crystal, symmetry, case, method, surface energy σ [J/m^2]
H3Pd4, R-3m, (0001) face, ML-r2SCAN+rVV10, 1.21
FeNi3Si2, Pmc21, (001) face, ML-r2SCAN, 2.09
Ac2TiNbO3N3, P21, (100) surface, ML-r2SCAN, 1.33
K2MoO4, Fd-3m, (310) surface, ML-r2SCAN+U+rVV10, 0.50
Al3RhSc3Si2, P-62m, (11-21) face, ML-r2SCAN, 1.60
O2W, P42/mnm, (210) face, ML-r2SCAN, 1.73
Gd2TeZn2, R-3m, (0001) face, ML-r2SCAN+rVV10, 1.06
B6Hf2Mg, P6/mmm, (0001) face, ML-r2SCAN, 2.27